Predictions of a model fitted to DFT for materials that may not exist (not simulated directly).

crystal & space group & system & method & result \\
\hline
LaY3Cu8Ag4O16 & P3121 & at 300 K & ML-r2SCAN & phonon thermal conductivity of the isotopically pure crystal 2.02 W/mK \\
orthorhombic Sn$_3$Ti$_3$As$_2$O$_{14}$ & Cmmm & - & ML-r2SCAN & predicted band-gap energy 0.91 eV \\